Neural-network predictions for known or invented materials (not simulated directly)

Compound & Symmetry & System & Theory & Remark & Result \\
\hline
Sc$_6$PtAl$_5$ & Cmmm & - & ML-r²SCAN & - & R at λ = 633 nm 57.2 % \\
Ho$_2$ScSi$_5$Ni$_4$SnRh & F-43m & - & ML-r²SCAN & - & ε$_2$ at 0.5 eV excluding the intraband (Drude) term 40.7 \\
Cs$_4$TbGd$_3$Hg$_4$S$_{12}$ & Cmcm & 300 K & ML-r2SCAN+rVV10 & - & κ$_L$ 0.83 W/(m·K) \\
CuRhIn & P4mm & - & ML-r²SCAN & - & ε$_2$ at 2 eV excluding the intraband (Drude) term 15.0 \\
Hf6NiPd & Pm-3 & - & ML-r²SCAN & - & R at λ = 650 nm 65.6 % \\
Ta3ZnGa3 & C2/m & - & ML-r²SCAN & - & C$_{44}$ 112.7 GPa \\
EuMg$_2$As$_2$ & P-3m1 & - & ML-r²SCAN & - & R at λ = 650 nm 25.6 % \\
ScAlNi & Cmcm & - & ML-r²SCAN & - & width of the hyperbolic frequency range 0.000 eV \\
Sb$_2$TeSe$_2$ & R-3m & - & ML-r2SCAN+rVV10 and r2SCAN & - & strongest IR peak position 46.5 cm^-1 \\
Rh4AuGa5 & P4/mmm & - & ML-r²SCAN & - & C$_{11}$ 269 GPa \\
Sc5Ge2Bi2 & Cmce & - & ML-r²SCAN & - & density of states at the Fermi level 0.600 per eV per atom \\
Al7 H38 Pr1 Sr7 & P2$_{1}$ & - & ML-r²SCAN & - & sum of IR intensities 48618 km/mol \\
Be4Pd2Se5S & P-4m2 & - & ML-r²SCAN & - & density of states effective mass of holes 1.77 m_e \\
Sc2Pd2In3Al & Cm & - & ML-r²SCAN & - & A$_U$ 1.06 \\
La7ZrSb4Pd16Pb12 & P4/mmm & - & ML-r²SCAN & - & solar absorptance of an opaque sample 43.8 % \\
Zr$_6$ZnIn & P4/mmm & - & ML-r²SCAN & - & ε$_2$ at 1.5 eV excluding the intraband (Drude) term 31.6 \\
SmTiAsO & P2$_1$/m & - & ML-r²SCAN & - & √⟨v_F²⟩ 2.69 ×10⁵ m/s \\
LiSrB$_2$ & Pnna & - & ML-r²SCAN & - & Fermi-level density of states 0.326 per eV per atom \\
BaCoOTe & P63mc & - & ML-r2SCAN+rVV10 & - & E$_{coh}$ (SOC) 4.59 eV/atom \\
InSb & P6$_3$mc & interstitial H (H$_{i}$), at the chemical potential limit most favorable to the defect & ML-r2SCAN+rVV10 with HSE06 band edges & further charges may be stable & defect formation energy at the valence band maximum (q = -1) 2.37 eV \\
LaCu$_3$Se$_6$ & P2$_1$2$_1$2$_1$ & - & ML-r2SCAN+U & - & largest local moment 0.376 μB \\
V2RhC & R-3m & - & ML-r²SCAN & - & E$_{coh}$ (SOC) 6.08 eV/atom \\
LaY$_{11}$Mg$_3$Sc$_4$ & Pm & - & ML-r²SCAN & - & real part of the dielectric function at 633 nm -4.5 \\
La2Bi4S9 & P-3c1 & - & ML-r2SCAN+rVV10 & - & longitudinal sound velocity 3.93 km s⁻¹ \\